Machine-learning estimates for materials that may not exist (not simulated directly)

* non-crystalline boron silicon zinc oxide (B0.64Si0.23Zn0.13O1.55): ML-r2SCAN with HSE06's shift (remark: a learned potential made the glass; this method failed a lab check) estimated Tauc gap 6.3 eV